Estimated by a model fitted to DFT

Compound	Functional	Remark	Work of separation [J/m²]
cubic YB₆(111) on an antifluorite Na₂Te(111) substrate	ML-estimated r2SCAN+rVV10	this method failed a lab check: work of separation	0.42